Compound & Functional & Remark & Separation work [J m-2] \\
\hline
Ni$_3$Pb$_2$Te$_2$ homobilayer & ML-r2SCAN+rVV10 & this method failed a lab check & 0.483 \\